Predictions of a model fitted to DFT for possibly hypothetical materials (not simulated directly).

We ran ML-r2SCAN+rVV10 with HSE06 band edges on P-3m1 CaMg2As2(10-11) on F-43m AlP(111)A and found that its VBM of CaMg2As2 relative to AlP is 0.5 eV.
When a (01-12)-oriented surface of scandium tungsten carbide (Sc4W4C7) (R3m) is calculated with ML-r2SCAN, the energy of sulfur adsorption with the regularized-restored SCAN (r²SCAN) functional is -3.2 eV.
We ran ML-r2SCAN+rVV10 on the InOI bilayer (remark: this method failed a lab check) and found that its separation energy per unit area is 0.23 J/m2.
When magnesium aluminum zinc oxide (MgAl4Zn7O14) (Pca21) is calculated with ML-HSE06, the electronic contribution to the dielectric constant is 3.1.
When rubidium manganese telluride (RbMnTe2) (I-4m2) is calculated with ML-r2SCAN, the K_0 is 24 GPa.
When the ReSi/ZnO(0001) interface is calculated with ML-r2SCAN, the specific interfacial energy is -0.6 J/m2.
We ran ML-r2SCAN on barium cadmium niobium oxide (Ba3CdNb2O9) (P-3m1) and found that its valence-band hole effective mass is 1.7 m_e.
When single-layer MoS2 on a Sb(01-12) electrode is calculated with ML-r2SCAN+rVV10, the unrelaxed W_sep is 0.4 J/m2.
We ran ML-r2SCAN on Ca3Cr4CuO15Sr3 (P-1) and found that its shear modulus G is 94 GPa.
We ran ML-r2SCAN on lithium gold aluminum germanide (Li3AuAl3Ge2) (I-42m) and found that its estimated E_gap is 0.0 eV.
We ran ML-r2SCAN+rVV10 on melt-quenched amorphous Si0.71Al0.14Zn0.08La0.07O1.815 (remark: a learned potential made the glass) and found that its gravimetric density is 2.8 g/cm3.
When lithium nickel boride (LiNi2B2) (P4/mbm) is calculated with ML-r2SCAN, the shear modulus G is 100 GPa.
When an Al0.625Ga0.375As0.125Sb0.875/AlAs0.125P0.375Sb0.5 heterostructure (substrate: GaSb(001)) is calculated with ML-HSE06 + spin-orbit coupling (remark: this method failed a lab check), the VBM of Al0.625Ga0.375As0.125Sb0.875 relative to AlAs0.125P0.375Sb0.5 is 0.3 eV.
We ran ML-r2SCAN on sodium lithium lutetium bromide (Na2LiLuBr6) (R3) and found that its valence-band hole effective mass is 4 m_e.
When a (110)-oriented surface of titanium chromium silicide (TiCrSi4) (F222) is calculated with ML-r2SCAN, the surface formation energy is 1.8 J/m2.
We ran ML-r2SCAN+rVV10 with HSE06 band edges on single-layer ZrNCl on a Hf(0001) electrode (remark: this method failed a lab check) and found that its Schottky barrier height for electrons is -0.2 eV.
When a neutral vacancy on the palladium sublattice (VPd) in LaPdAl intermetallic (P63/mmc) (in the palladium-rich limit) is calculated with ML-r2SCAN, the formation energy is 2.2 eV.
When C on O's site in CaGe2O5 (Pbam) is calculated with ML-HSE06 (remark: further charges may be stable), the E(+/0) - E_VBM is 2.9 eV.
When melt-quenched amorphous As16Ga53Ge16Si15 is calculated with ML-HSE06 (remark: a learned potential made the glass), the estimated E_g (without band tails) is 1.9 eV.
We ran ML-r2SCAN on Sc9Ga6Cu9Hg2 intermetallic (C2) and found that its shear modulus G is 53 GPa.
We ran ML-r2SCAN on Tl2BaSe2 (R-3m) and found that its average lattice thermal conductivity κ_L at room temperature without isotope scattering (Boltzmann transport equation, r2SCAN) is 0.9 W/(m K).
We ran ML-r2SCAN on InO5SiTb (P212121) and found that its E_form is -2.9 eV per atom.
When the GaN/a-Ge0.9Tb0.1O1.67N0.19 interface is calculated with ML-r2SCAN with hybrid band edges (remark: a learned potential made the glass; this method failed a lab check; 4f levels left out), the conduction-edge offset (Ge0.9Tb0.1O1.67N0.19 minus GaN) is 0.9 eV.
When an In0.125Ga0.875As0.6875Sb0.3125/AlGaAs (50% Al) heterostructure (substrate: GaAs(001)) is calculated with ML-HSE06 + spin-orbit coupling (remark: this method failed a lab check), the CBM of Al0.5Ga0.5As relative to In0.125Ga0.875As0.6875Sb0.3125 is 0.4 eV.